Estimates, from a fitted model

Columns: ML-estimated enthalpy of formation [eV per atom]; ML-estimated average atomic volume [Å³]
UW2GeO10 -2.5 14.89
UNiTl5 -0.05 24.4
Ce2NpN3 -1.7 15.77
NpSi2O6 -3.3 12.95
U2GeH4O10 -2.2 12.77
KPu 0.11 47.2
PuSnO3 -2.7 14.65
ThS1.94Te0.06 -2.2 22.6